However they are worded, all statements below give machine-learned estimates of the named method's results, not calculations or measurements. Some random noise has been added.

For reference, the surrogate DFT-r2SCAN film-substrate work of separation (including relaxation, with the impurity remaining on the surface where it is more stable) for CuPd(110) on Mo2N(001) (anti-anatase structure) with 8.3e14 atoms/cm² of Mg where the two meet (remark: not checked against measurements) is about 2.3 J/m².
What does surrogate r2SCAN+rVV10 give for the work of separation of an interface holding 8.8 atoms of Cr per square nanometre between Ag(111) and N-terminated Ta2N(-12-11) (ε-Fe2N structure) (remark: this method has passed no lab check, and failed one on pairs that react)? 2.66 J/m².
Checked the surrogate DFT-r2SCAN relaxed separation work (lower of the values for leaving the impurity on the film or on the substrate) for an interface holding 5.0 H atoms per square nanometre between CuAu(101) and B-terminated NbB2(0001) (aluminium diboride structure) (remark: not checked against measurements) and got about 1.01 J/m².
The surrogate r2SCAN+rVV10 value of the interfacial work of separation for IrO2(110) (rutile structure) coated with Ir(001), with S impurities at 5.0e14 cm⁻² at the boundary (remark: this method has passed no lab check, and failed one on pairs that react) is 0.9 J/m².
For a film of Ta(110) on HfO2(101) (tetragonal zirconia structure) with O at an areal density of 11.9 nm^-2 at the interface (remark: this method failed a lab check: a work of adhesion's change between two substrates), surrogate r2SCAN+rVV10 gives the film-substrate work of separation (including relaxation, with the impurity remaining on the surface where it is more stable) as about 1.27 J/m².
Surrogate r2SCAN+rVV10 puts the interfacial work of separation for Pt3Sn(111)/Pd-terminated PdCoO2(0001) (delafossite structure) with Cr at an areal density of 10.1 nm^-2 between film and substrate (remark: this method has passed no lab check, and failed one on pairs that react) at 4.3 J/m².
When a film of Fe(110) on CaO(001) (rock salt structure) with Cr at 8.8 atoms per nm² at the interface (remark: not checked against measurements) is treated with surrogate DFT-r2SCAN, the relaxed film-substrate work of separation is 2.4 J/m².
Result for the interface between Ni(111) and SrMoO4(001) (scheelite structure) containing S at 1/3 monolayer coverage (remark: this method failed a lab check: a work of adhesion's change between two substrates), surrogate r2SCAN+rVV10 level, work of separation: 0.2 J/m².
The value we adopt for the surrogate DFT-r2SCAN interfacial work of separation of a film of Mg(0001) on NbC(001) (rock salt structure) with B at 0.58 monolayer coverage at the interface (remark: not checked against measurements) is 1.9 J/m².
With the surrogate r2SCAN+rVV10 functional, the relaxed interfacial work of separation for the Os(0001)/TiSi2(010) (C54 structure) junction incorporating 12.3 H atoms per square nanometre (remark: this method has passed no lab check, and failed one on pairs that react) works out to 2.8 J/m².
Going by surrogate r2SCAN+rVV10, the work of separation (relaxed separated slabs minus the joined interface, per unit area, with the impurity on its preferred side) for Cu(111) on Ti-terminated Ti5Si3(10-11) (Mn5Si3 structure) with a sheet density of 2.5e14 Mn atoms per cm² trapped beneath the film (remark: this method has passed no lab check, and failed one on pairs that react) should be 3.3 J/m².
For Ru(0001)/MgO(001) (rock salt structure) with 8.0 B atoms per square nanometre between film and substrate (remark: this method failed a lab check: a work of adhesion's change between two substrates), the work of separation (relaxed, with the impurity staying on whichever surface gives the lower energy) at the surrogate r2SCAN+rVV10 level of theory is about 1.91 J/m².
Within the surrogate DFT-r2SCAN approximation, the relaxed work of separation (impurity left on the energetically preferred surface) for a film of Cr(110) on Sn-terminated Zr2SnC(0001) (211 MAX structure) with F at 7.1 atoms per nm² at the interface (remark: not checked against measurements) takes the value about 0.7 J/m².
We report the surrogate r2SCAN+rVV10 work of adhesion (energy per area to part the interface into relaxed surfaces, leaving the impurity where the energy is lower) for Al3Sc(111) bonded to Al-terminated V2AlC(0001) (211 MAX structure) with 3.2e14 B atoms per square centimetre in between (remark: this method has passed no lab check, and failed one on pairs that react) as 2.7 J/m².
For the impurity-modified work of separation of the Os(0001)/TaN(10-11) (ε-TaN structure) junction incorporating 8.1e14 atoms/cm² of N (remark: this method has passed no lab check, and failed one on pairs that react), surrogate r2SCAN+rVV10 yields 2.61 J/m².
Density functional theory with surrogate r2SCAN+rVV10 puts the film-substrate work of separation (including relaxation, with the impurity remaining on the surface where it is more stable) for the interface between Ca(001) and Ga2O3(100) (β-gallia structure) containing an amount of H equivalent to 0.83 ML (remark: this method failed a lab check: a work of adhesion's change between two substrates) at about 1.5 J/m².
